Surrogate-model predictions

Compound  Symmetry  Case  Functional  Migration barrier [eV]
TiO2  P4_2/mnm, no. 136  Ta_i migration, rutile, q=+3  surrogate HSE06  1.73
ZnSe  -  W_i migration, q=0  ML-estimated HSE06  1.18